Estimates for ideal, clean interfaces

We ran ML-predicted r²SCAN+rVV10 on hexagonal AlB$_2$(0001) on a hexagonal Ru$_2$B$_3$(10$\bar{1}$1) substrate and found that its work of separation (WoS) is 4.04 J m-2.
We ran ML-predicted r²SCAN+rVV10 on tetragonal MoSi$_2$(001) on a cubic CeO$_2$(110) substrate (remark: this method failed a lab check: work of separation) and found that its work of separation (WoS) is 1.79 J m-2.
We ran ML-predicted r²SCAN+rVV10 on Pm-3m Ti3InN(110) on Fm-3m Ag(110) and found that its work of separation (WoS) is 3.68 J m-2.
We ran ML-predicted r²SCAN+rVV10 on δ-NbN(100) on a L12 ScRh$_3$(100) substrate and found that its work of separation (WoS) is 3.63 J m-2.